Calculated results with some random noise added

approximate HSE06 gives magnesium replacing a gallium atom paired with a Zn_Ga substitution in β-Ga2O3 (C2/m) a binding energy (positive if they attract) (Mg_Ga(-1) + Zn_Ga(-1) → Mg_Ga–Zn_Ga(-2)) of -0.85 eV.
approximate HSE06 predicts that C atom at an interstitial site in charge state -2 in rhombohedral LaAlO3 has a long-range migration barrier (in all three dimensions) of 1.84 eV.